These calculated values have been blurred a little, so none is exact.

Approximate r2SCAN meta-GGA energy change on moving the impurity from bulk silicon to the interface for Sn in place of Ge or Si at the interface of Si0.75Ge0.25 on Si(110) (0.6×10¹⁴ per cm²) (remark: the alloy is an ordered stand-in): -0.03 eV.
For Si on Al's site next to a vacancy of O in rhombohedral LaAlO3 (R-3c), the approximate r2SCAN meta-GGA binding energy E_b for Si_Al⁺ + Va_O⁺ ⇌ (Si_Al–Va_O)²⁺ (positive means attraction) is about -0.3 eV.
Approximate r2SCAN meta-GGA predicts the migration energy barrier along the [0 0 1] direction for Ga_i migration in rutile SnO2 (3+ charge state) to be 0.32 eV.
Checked the approximate HSE06 hybrid DFT metastable (0/−) charge transition level below the CBM for Ge on Si's site next to interstitial O in β-Si3N4 (P63/m) and got 2.8 eV.
Here the valence band offset of In0.125Al0.875N with respect to Al0.5625Ga0.4375N for an InxAl1−xN (x = 0.125)/AlxGa1−xN (x = 0.5625) heterostructure, (0001) orientation, at the in-plane lattice constant of AlN (remark: this method failed a lab check: barrier for holes) is given by approximate HSE06 + SOC as about -0.23 eV.
For the impurity segregation energy from the bulk for P_Si at the a-Ni0.50(Si,Ge)0.50/Si0.5Ge0.5 interface (sample 3, plane 4, site 1, coordinated by 4 Si), the approximate HSE06 (VASP, unrelaxed, k points: 2) value is -0.9 eV.
The approximate r2SCAN meta-GGA number for the upper-bound estimate of the (0 0 1) in-plane migration energy barrier of Br migration by the interstitial mechanism in InGaZnO4 (P2/m, ordered crystalline, charge -1) (remark: r2SCAN's barrier changed by -0.40 eV from the smaller supercell to the larger, so it may not be converged in the cell's size; In r2SCAN another form that isn't compact lies up to 0.2 eV below the one that the barrier counts from) is about 0.83 eV.
The table lists the approximate r2SCAN meta-GGA energy of the highest saddle point for an impurity jump for migration of the Zr_Cu–Va_Cu pair in fcc Cu as 0.33 eV.
The value we adopt for the approximate HSE06 hybrid DFT energy of the highest saddle point for an impurity jump of migration of the B_Ga–Va_Ga pair in zinc-blende GaP (3- charge state) (remark: The lowest form's or the saddle's largest moves, in the smaller cell and then in HSE06, add up to over 0.8 Å, so HSE06's value is less sure) is 3.7 eV.
